ML estimates for known or invented materials (not simulated directly)

At the ML-r2SCAN meta-GGA level, Mo16S31 (R3m) shows an electronic permittivity by r2SCAN of 13. At the ML-HSE06 hybrid DFT level, Sr2BiGaO5 (Fmmm) shows an electronic permittivity of 4.2. At the ML-r²SCAN+rVV10 with HSE06 band edges level, Zr2InN (10-10) on an AlInN2 (010) [wurtzite (10-10)] substrate (remark: this method failed a lab check) shows an electron barrier of 0.6 eV. According to ML-r²SCAN+rVV10, Ti2Ga4C3N6 (Pmn2_1) has a plasma frequency of 1.7 eV. At the ML-HSE06 hybrid DFT level, SnY7O16 (P1) shows a predicted band gap of 2.8 eV. According to ML-r2SCAN meta-GGA, Li3PS4 (lithium thiophosphate) (Pmn2_1) has an electronic permittivity by r2SCAN of 3.8. At the ML-r2SCAN meta-GGA level, Cu12Al3Ge4 (I-43d) shows a formation energy of 0.0 eV per atom. According to ML-r2SCAN meta-GGA, a (101) slab of Pt8Co (I4/mmm) has a work function of 5.2 eV. At the ML-r²SCAN+rVV10 level, a film of yttrium diboride (10-10) on Y5Si3 (0001) (remark: this method failed a lab check) shows a work of separation of 4.1 J/m². At the ML-r²SCAN and r²SCAN+rVV10 level, GeAsSe (C2/m) shows a static dielectric constant of 12. According to ML-r²SCAN+rVV10, AgCu3Ga4Se8 (P1) has a predicted band gap of 0.6 eV. At the ML-r²SCAN+rVV10 level, TlSrVSe4 (P2_1/m) shows a predicted band gap of 1.4 eV. At the ML-r²SCAN+rVV10, quasi-harmonic to first order level, SO2F2 (sulfuryl fluoride) (P2_1/c) shows a mean linear thermal expansion at 300 K by r2SCAN of 29 10⁻⁶/K. At the ML-r2SCAN meta-GGA level, NaSbS2 (sodium antimony disulfide) (C2/c) shows an electronic permittivity of 7.1. At the ML-r²SCAN with HSE06 band edges level, the InAlAs2 (110)–zirconium disilicide interface (remark: this method failed a lab check) shows an electron barrier of 0.5 eV. At the ML-r2SCAN meta-GGA level, a gallium antimonide gate electrode on a-Al2O3 (remark: a learned potential made the glass) shows a unrelaxed work of separation of 0.7 J/m². According to ML-r2SCAN meta-GGA, a (121) slab of Mo2Nb3Ge4 (Pnma) has a surface energy of 1.6 J/m². According to ML-r2SCAN meta-GGA, Ti4Te11Pd9 (R32) has a formation energy of -0.5 eV per atom. According to an ML model of the study of adsorption in HSE06 (starting from r²SCAN+rVV10's structures), a (001) slab of In2Ge3N4 (C2/m) has an adsorption energy of S by HSE06 of -0.1 eV. At the ML-r2SCAN meta-GGA level, a Ta3Mo gate electrode on a-Al2O3 (remark: a learned potential made the glass) shows a unrelaxed work of separation of 2.9 J/m². At the ML-r²SCAN+rVV10 level, amorphous As21Sb49Te30 (remark: a learned potential made the glass) shows a Young's modulus of 27 GPa. At the ML model of a dielectric-dependent hybrid with spin–orbit coupling level, the LaAlxLu1−xO3 (x = 0.5)/BaxPb1−xHfO3 (x = 0.5) heterojunction grown on KTaO3(001) (remark: this method failed a lab check) shows a hole barrier from the first layer into the second of -0.2 eV. At the ML-r²SCAN+U+rVV10 level, Tl5CrF8 (Cmmm) shows an electron effective mass of 0.7 electron masses. At the ML-RPBE level, a (131) slab of SmLiGa2 (Cmmm) shows an adsorption energy of N by RPBE of -0.7 eV.